Estimated by a model fitted to DFT

[ML-predicted r²SCAN+rVV10] PdGa (110) [P213]/SiC2N4 (110) [Pn-3m] (remark: this method failed a lab check: work of separation): work of separation = 0.45 J/m²
[ML-predicted r²SCAN+rVV10] Fm-3m CaF2(111) on I4/mmm Sr2ZnN2(001): work of separation = 0.43 J/m²